Learned estimates of DFT results for real and hypothetical materials (not first-principles results)

We ran ML-r²SCAN on Cs3AsO3Te [P1] and found that its conduction-band effective mass is 0.6 m_0. We ran ML-r²SCAN on the (001) Ge₄S₉ surface [Pca2₁, No. 29] and found that its E_surf is 0.1 J m⁻². We ran ML-HSE on RaBaAlNbO₆ [F4̄3m, No. 216] and found that its high-frequency dielectric constant ε∞ is 4.4. When a neutral Sn vacancy in CaSn2Te3 [Immm] (Sn-rich) is calculated with ML-r2SCAN+rVV10, the formation energy E_f is 0.6 eV. When LaCaNi₄Ge₂ [P6̄m2, No. 187] is calculated with ML-r²SCAN, the incompressibility is 91 GPa. When NiSb₇TePt₇S₈ [P1, No. 1] is calculated with ML-r²SCAN, the estimated band gap Eg is 0.0 eV. When the (202̄1) SrPdAg₄ surface [P6̄m2, No. 187] is calculated with ML-r²SCAN, the E_surf is 0.9 J m⁻². When LaPt₂ [Fd3̄m, No. 227] is calculated with ML-r²SCAN, the plasma frequency is 3.3 eV. We ran ML-r2SCAN with HSE06 band edges on a VN contact on InAlP₂(001) (remark: this method failed a lab check) and found that its n-type Schottky barrier height is 1.3 eV. When Se₂₄H₃₄P₂O₁₂ [P1̄, No. 2] is calculated with ML-r2SCAN+rVV10, the hole effective mass mp* is 4 m_0. When Sc₆Ni₁₄PtSi₇ [R3m, No. 160] is calculated with ML-r²SCAN, the plasma frequency is 2.3 eV. We ran ML-HSE06 + spin-orbit coupling on Hg0.5Cd0.5S/In0.25Al0.75As on InP(001) (remark: this method failed a lab check) and found that its conduction-band offset (In₀.₂₅Al₀.₇₅As minus Hg₀.₅Cd₀.₅S) is 1.3 eV.